Ba2Ho3Ga5O14 has an ML-estimated formation enthalpy per atom of -3.0 eV/atom.
Hg2SbSI5 has an ML-estimated formation enthalpy per atom of -0.35 eV/atom.